Output of a DFT surrogate for possibly hypothetical materials:

Task: estimate the ML-r2SCAN+rVV10 with HSE06 band edges result for the Fm-3m Ir(111)/Pmn21 Cu2CdSiSe4(010) interface, lattice match 4 (remark: this method failed a lab check).
Answer: φBn 0.58 eV

Q: What does ML-r2SCAN+rVV10 with HSE06 band edges give for the Pm-3m LaSn3(110)/Amm2 BaTiO3(100) interface (remark: this method failed a lab check)?
A: The φBn is 0.15 eV.

Q: What does ML-r2SCAN+rVV10 with HSE06 band edges give for the Fm-3m Pt(100)/Pbcn AlTaO4(010) interface (remark: this method failed a lab check)?
A: The φBn is 1.98 eV.

Q: What does ML-r2SCAN+rVV10 with HSE06 band edges give for the Fm-3m TbAs(100)/Pnma SrZrO3(001) interface, lattice match 4 (remark: this method failed a lab check; 4f levels left out)?
A: The φBn is 1.33 eV.

Q: What does ML-r2SCAN+rVV10 with HSE06 band edges give for the Ccce AuSn4(010)/Pmc21 AlGaN2(010) [wurtzite (10-10)] interface (remark: this method failed a lab check)?
A: The φBn is 1.96 eV.

Q: What does ML-r2SCAN+rVV10 with HSE06 band edges give for P-62m TaN(10-11) on P63/mmc MgMoN2(10-12) (remark: this method failed a lab check)?
A: The φBn is 1.16 eV.

Task: estimate the ML-r2SCAN+rVV10 with HSE06 band edges result for Pbcn FeAl3Si2(100) on P63/mmc BaAgP(0001) (remark: this method failed a lab check).
Answer: φBn 0.69 eV

Task: estimate the ML-r2SCAN+rVV10 with HSE06 band edges result for the Pm-3m ZrRu(110)/Fdd2 Sr3P4(010) interface (remark: this method failed a lab check).
Answer: φBn 0.43 eV

Q: What does ML-r2SCAN+rVV10 with HSE06 band edges give for the Fm-3m Ca(100)/I4/mmm Ba4As2O(001) interface (remark: this method failed a lab check)?
A: The φBn is -0.26 eV.

Task: estimate the ML-r2SCAN+rVV10 with HSE06 band edges result for the P63/mmc Cd(0001)/P63/mmc MoSe2(0001) interface (remark: this method failed a lab check).
Answer: φBn 0.36 eV

Q: What does ML-r2SCAN+rVV10 with HSE06 band edges give for the C2/m Ni3Sn4(001)/P42/nmc HfO2(001) interface (remark: this method failed a lab check)?
A: The φBn is 1.74 eV.

Task: estimate the ML-r2SCAN+rVV10 with HSE06 band edges result for the Pm-3m CuAu3(110)/Pbam PbZrO3(001) interface (remark: this method failed a lab check).
Answer: φBn 1.20 eV

Q: What does ML-r2SCAN+rVV10 with HSE06 band edges give for the I4/mmm ZrH2(112)/F-43m GaAs(110) interface (remark: this method failed a lab check)?
A: The φBn is 0.78 eV.

Task: estimate the ML-r2SCAN+rVV10 with HSE06 band edges result for the Fm-3m Al(111)/P4/ncc Sr3SiO5(101) interface (remark: this method failed a lab check).
Answer: φBn 1.80 eV

Q: What does ML-r2SCAN+rVV10 with HSE06 band edges give for the Fm-3m TbAs(100)/R-3c Ga2O3(01-12) interface (remark: this method failed a lab check; 4f levels left out)?
A: The φBn is 0.80 eV.

Task: estimate the ML-r2SCAN+rVV10 with HSE06 band edges result for Fm-3m Al(100) on Ia-3 Sc2O3(110) (remark: this method failed a lab check).
Answer: φBn 1.25 eV